formula  theory  remark  static dielectric constant
amorphous Si47B36Ti17 oxide  ML-r2SCAN  a learned potential made the glass  4.9
amorphous Si50B42Mg8 oxynitride with 22% N  ML-r2SCAN  a learned potential made the glass  4.7
amorphous Y39Cu32Sr29 oxynitride with 34% N  ML-r2SCAN  a learned potential made the glass  17
a-Ca$_{0.12}$Ge$_{0.09}$Sb$_{0.13}$Se$_{0.66}$  ML-r2SCAN  a learned potential made the glass  15
a-Ge$_{0.17}$Si$_{0.34}$Sb$_{0.3}$Se$_{0.19}$  ML-r2SCAN  a learned potential made the glass  20
amorphous Si57Mg31Bi12 oxide  ML-r2SCAN  a learned potential made the glass  7.5
a-B$_{0.5}$Al$_{0.5}$O$_{1.5}$  ML-r2SCAN  a learned potential made the glass  5.9
amorphous Ni46Hf29Ti25 oxide  ML-r2SCAN  a learned potential made the glass  19
a-Si$_{0.42}$B$_{0.32}$Ca$_{0.15}$Al$_{0.11}$O$_{1.64}$  ML-r2SCAN  a learned potential made the glass  5.4
amorphous aluminum boron oxynitride (B/(Al+B) = 0.17, N/(N+O) = 0.24)  ML-r2SCAN  a learned potential made the glass  8
a-Al$_{0.43}$Mg$_{0.31}$Ta$_{0.18}$Hf$_{0.08}$O$_{1.57}$  ML-r2SCAN  a learned potential made the glass  12
amorphous Si63Li20Pt17 oxynitride with 59% N  ML-r2SCAN  a learned potential made the glass  9
amorphous Ge63Co37 oxynitride with 49% N  ML-r2SCAN  a learned potential made the glass  12
a-Hf$_{0.59}$Ti$_{0.32}$La$_{0.09}$O$_{1.96}$  ML-r2SCAN  a learned potential made the glass  22
a-Zr$_{0.53}$Sn$_{0.47}$O$_2$  ML-r2SCAN  a learned potential made the glass  18
amorphous Zr19As19S32Se30  ML-r2SCAN  a learned potential made the glass  14